Estimates, from a fitted model

# ML-estimated highest phonon frequency [wavenumbers]; ML-estimated enthalpy of formation ΔH_f [eV atom⁻¹]; ML-estimated thermal conductivity [W/m·K]; ML-estimated bulk modulus [gigapascals]
In0.86Fe0.14Sb, 179, -0.12, 3.6, 49.3
Y8Mn3Co3Te3Se18, 251, -1.4, 1.1, 57
rhodium telluride Rh3Te4, 220, -0.42, 13, 83
niobium cobalt telluride Nb4CoTe8, 265, -0.56, 1.8, 58
Cu2S4Si (Fddd), 549, -0.52, 1.7, 63
Li2Cu(MoO4)2, 928, -2.0, 2.4, 68
Li16Sb2N8O, 739, -0.72, 3.8, 67
Hf0.39Zr0.61SiO4, 1027, -3.5, 10, 233